Learned estimates of DFT results for materials that may not exist (not simulated directly):

formula & space group & method & predicted band gap [eV] \\
\hline
Sr3Ba2Ge2N6 & C2/c & ML-HSE06 hybrid DFT & 2.47 \\
Bi$_2$TeO$_6$ & #11 & ML-HSE06 hybrid DFT & 3.88 \\
Ba$_3$Si$_4$O$_9$ & #5 & ML-HSE06 hybrid DFT & 4.05 \\
InTlP$_2$ & #160 & ML-HSE06 hybrid DFT & 0.38 \\
NaTlRuCl6 & C2 & ML-HSE06 hybrid DFT & 1.63 \\
Rb2Li2CeBiTe7 & C2/c & ML-HSE06 hybrid DFT & 1.15 \\
HfSi$_{15}$O$_{32}$ & #8 & ML-HSE06+D3 & 6.99 \\
Sc$_2$Zr$_2$O$_7$ & #227 & ML-DD-r2SCANH with spin-orbit coupling & 4.59 \\
ordered BeSe$_{0.2}$S$_{0.8}$ & #119 & ML-GW (G₀W₀@r2SCAN) & 4.51 \\
SrPdF5 & P21/c & ML-HSE06 hybrid DFT & 2.83 \\
Li$_2$V(AsS$_4$)F$_2$ & #62 & ML-HSE06 hybrid DFT & 1.88 \\
Rb$_2$Ba$_3$Na$_2$As$_2$O$_{10}$ & #12 & ML-HSE06 hybrid DFT & 4.83 \\
ordered Ti$_2$Sn$_{0.25}$Ge$_{0.75}$O$_6$ & #4 & ML-HSE06 hybrid DFT & 3.70 \\
Sb2OSe2 & P-4b2 & ML-G0W0 with spin-orbit coupling & 0.68 \\
K$_3$CrBr$_6$ & #142 & ML-HSE06 hybrid DFT & 3.22 \\
Na$_2$SrSbH & #123 & ML-HSE06 hybrid DFT & 1.17 \\
CaCu2AlS4 & I-42m & ML-HSE06 hybrid DFT & 0.00 \\
Si31C & I-43m & ML-HSE06 hybrid DFT & 0.95 \\
C$_{22}$H$_{23}$ClN$_2$O$_3$ & #1 & ML-HSE06 hybrid DFT & 3.96 \\
TlAgMnBr4 & P21/m & ML-HSE06 hybrid DFT & 3.79 \\
Ca$_2$MgTeO$_6$ & #12 & ML-G0W0 with spin-orbit coupling & 6.02 \\
SrCa2Te3 & P-3m1 & ML-DD-r2SCANH with spin-orbit coupling & 2.66 \\
TlCd$_2$GaS$_4$ & #121 & ML-G0W0 with spin-orbit coupling & 2.53 \\
ordered RuSb$_{0.5}$P$_{1.5}$ & #6 & ML-HSE06 hybrid DFT & 0.47 \\
Ca$_3$CoN$_2$F & #123 & ML-HSE06 hybrid DFT & 1.68 \\
BaV$_2$Rh$_3$F$_{24}$ & #54 & ML-HSE06 hybrid DFT & 1.55 \\
LiSrWF8 & I-4 & ML-HSE06 hybrid DFT & 2.50 \\
Ag2BeSiGa4 & I-4 & ML-HSE06 hybrid DFT & 0.00 \\
Li2HgSiSe4 & I-42m & ML-HSE06 hybrid DFT & 2.26 \\
MnY₂S₄ & I4̄2d, no. 122 & ML-HSE06 hybrid DFT & 2.82 \\
Rb2AlF5 & C2/m & ML-HSE06 hybrid DFT & 9.04 \\
BaTcO$_3$ & #12 & ML-HSE06 hybrid DFT & 2.52 \\